{"compound": "tetragonal YAlAs2", "space_group": "No. 115", "system": "vacancy on the arsenic sublattice, growth conditions giving the lowest defect formation energy", "method": "ML-r2SCAN+rVV10 with HSE06 band edges", "remark": "further charges may be stable", "E_form (E_F at midgap) [eV]": 1.48}